Estimates, from a fitted model

Columns: ML-estimated room-temperature thermal conductivity [W/(m K)]; ML-estimated melting point [K]; ML-estimated shear modulus [gigapascals]
R-3m Ba3Bi2Te6 0.69 1270 18.2
CdMo 41 1514 61
orthorhombic Mn2 Na3 Se4 (Pnma) 1.7 1101 15.3
Cu$_{0.96}$Zn$_{0.04}$Cr$_2$Se$_4$ 2.2 1332 27.1
F4 Se1 W1 1.4 490 8.5
hexagonal V$_{0.02}$Ga$_{0.98}$N (P6$_3$mc) 71 2316 112
As1 Au1 Cd1 5.2 906 20.6
ZnSnP$_{0.8}$As$_{1.2}$ 3.0 1079 35.6
Eu9 Nb3 O26 Ta2 2.8 2120 72
Cl4 Cs1 In1 0.76 696 5.6
Zn0.7728Cd0.0672Be0.04Mg0.12Se 2.9 1517 25.9
ordered HgTe$_{0.5}$Se$_{0.5}$ 1.0 974 14.8
Ge1 O8 Ti3 4.5 1802 85
Zr$_{0.33}$Ti$_{0.67}$NiSb 4.5 1643 60
NaLa$_{0.96}$Y$_{0.04}$S$_2$ 2.0 1708 25.1
Mo2 O8 Rb1 Y1 2.6 1392 22.2
Ca1 In4 S4 Se3 1.4 1218 18.4
KBaP3O9 1.3 1204 23.2
Hg2 In2 Te8 Zn3 1.1 1054 17.3
Ag1 Sc1 Se2 1.1 1408 24.1
CeCr$_4$Mo$_{11.9}$V$_{0.1}$ 21 2104 70
O$_{0.77}$As$_{1.23}$ 3.5 751 16.2
CaTiTeO6 4.7 1769 54
Co1 Cs1 Se3 Tm1 0.9 1419 14.9
Pnma HoLuO3 2.7 2571 82
Bi2 Cr1 5.4 843 20.4
Si1 Te4 Zr1 1.2 1238 17.9
Ga1 Sb1 Y1 15 1414 37.7
Zn3CrGe3Sb7 2.4 796 27.2
Mg$_{1.45}$Tm$_{0.001}$Mo$_{0.549}$O$_4$ 3.5 1331 34.6
KNa5Te3 1.9 1159 10.8
Cd1 O3 Ru1 4.2 1544 61